# Predictions of a model fitted to DFT for known or invented materials (not first-principles results)

Crystal & Symmetry & Method & Result \\
\hline
tetragonal Ag$_{2}$CaLaO$_{4}$ & P4/mmm, #123 & ML-r2SCAN meta-GGA & E$_{f}$ -2.0 eV per atom \\
orthorhombic N$_{2}$PSc$_{3}$ (010) surface & Immm, #71 & ML-r2SCAN meta-GGA & E$_{surf}$ 1.1 J/m^2 \\